Estimated by a model fitted to DFT

When the Cu_Hf-P_O complex in polar orthorhombic HfO2 (Pca21) is calculated with estimated HSE06 (remark: shallow levels aren't counted), the 0/-2 thermodynamic level below the CBM is 2.89 eV.
When a complex of Ta on the Si sublattice and a single Bi atom replacing Si at nearest-neighbour separation in c-Si is calculated with ML-predicted HSE06 (remark: shallow levels aren't counted), the transition level above valence band (+1/0) is 0.79 eV.
We ran estimated HSE06 on interstitial Co next to interstitial Fe in 4H-SiC (remark: shallow levels aren't counted) and found that its transition level above valence band (+1/0) is 2.38 eV.
When Na at an interstitial site paired with substitutional F on the O site at nearest-neighbour distance in θ-Al2O3 is calculated with ML-estimated HSE06, the pair binding energy at total charge 0 is 1.43 eV.